* CeHfP₂O₈F₂ (C2/c, monoclinic): ML-DFT-r2SCAN modulus of elasticity in shear 47 GPa